According to ML-r2SCAN, rhombohedral Cu₃Lu₃Te₈ in No. 166 has an estimated band-gap energy of 0.00 eV.